non-crystalline Si0.75Ti0.25O1.24N0.51; ML-DFT-r2SCAN (remark: a learned potential made the glass); estimated gap with tail states 2.01 eV
amorphous S62Sr38 oxynitride with 37% N; ML-DFT-HSE06 (remark: a learned potential made the glass); estimated gap with tail states 4.10 eV
amorphous Ga38Mg38La24 oxynitride with 14% N; ML-DFT-r2SCAN (remark: a learned potential made the glass); estimated gap with tail states 2.80 eV
non-crystalline SiO2–Sc2O3–La2O3 (74.2 mol% SiO2, 21.4 mol% Sc2O3, 4.4 mol% La2O3); ML-DFT-HSE06 (remark: a learned potential made the glass); estimated gap with tail states 5.65 eV
amorphous As17Ge24Si10Se49; ML-r2SCAN+D3 (remark: a learned potential made the glass); estimated gap without tail states 1.59 eV
non-crystalline Ge0.57Sc0.24Mg0.19O0.97N0.48; ML-DFT-r2SCAN (remark: a learned potential made the glass); estimated gap with tail states 2.89 eV
amorphous As30Sb5Se65; ML-DFT-HSE06 (remark: a learned potential made the glass); estimated gap without tail states 2.09 eV
non-crystalline Ge19As30Te51 (at.%); ML-DFT-HSE06 (remark: a learned potential made the glass); estimated gap without tail states 1.36 eV
glassy SiScOxNy (Si:Sc = 94:6, O:N = 67:33); ML-DFT-r2SCAN (remark: a learned potential made the glass); estimated gap with tail states 3.27 eV
amorphous Ge91Sc9 oxide; ML-DFT-HSE06 (remark: a learned potential made the glass); estimated gap with tail states 4.77 eV
non-crystalline Si0.69Ta0.31O1.54N0.41; ML-DFT-r2SCAN (remark: a learned potential made the glass); estimated gap with tail states 2.61 eV
amorphous As85Dy8Al7 oxide; ML-DFT-HSE06 (remark: a learned potential made the glass); estimated gap with tail states 4.49 eV
non-crystalline Ge16Si11As14Se59 (at.%); ML-r2SCAN+D3 (remark: a learned potential made the glass); estimated gap without tail states 1.79 eV
amorphous Te65V35 oxide; ML-DFT-r2SCAN (remark: a learned potential made the glass); estimated gap with tail states 2.16 eV
amorphous Si14Se86; ML-DFT-HSE06 (remark: a learned potential made the glass); estimated gap without tail states 2.42 eV
non-crystalline Al28Ga20S52 (at.%); ML-DFT-HSE06 (remark: a learned potential made the glass); estimated gap without tail states 3.26 eV